Estimated by a model fitted to DFT

surrogate r2SCAN+rVV10 predicts that a Sc5Ge3 (10-10)/TaIr3 (100) stack has a work of separation of 4.8 J/m².
surrogate r2SCAN+rVV10 predicts that an OsAs2 (010)/B6As (01-12) stack has a work of separation of 3.8 J/m².
surrogate r2SCAN+rVV10 gives an YGa2 (0001)/ZrIr3 (111) stack a work of separation of 3.5 J/m².
surrogate r2SCAN+rVV10 predicts that a BiSe2 (100)/BaZrO3 (110) stack has a work of separation of 1.2 J/m².
surrogate r2SCAN+rVV10 predicts that a ThTe (100)/SrRuO3 (010) stack has a work of separation of 6.5 J/m².
surrogate r2SCAN+rVV10 predicts that a hexagonal C (0001)/HfSe2 (0001) stack (remark: this method failed a lab check: work of separation) has a work of separation of 0.3 J/m².
surrogate r2SCAN+rVV10 predicts that a Dy (0001)/Ba2ZnN2 (101) stack (remark: this method failed a lab check: work of separation) has a work of separation of 1.6 J/m².
surrogate r2SCAN+rVV10 predicts that a Nb2Se (100)/Cu3Au (111) stack has a work of separation of 2.1 J/m².
surrogate r2SCAN+rVV10 gives a PtSi (101)/Fe3Al (111) stack a work of separation of 3.8 J/m².
surrogate r2SCAN+rVV10 gives P6/mmm LaCu2(10-11) on P4/mmm MnPd(110) a work of separation of 2.6 J/m².
surrogate r2SCAN+rVV10 predicts that a CdO (100)/Ca3AsN (100) stack has a work of separation of 1.1 J/m².
surrogate r2SCAN+rVV10 gives a HoTl (100)/HfS2 (0001) stack (remark: this method failed a lab check: work of separation) a work of separation of 2.1 J/m².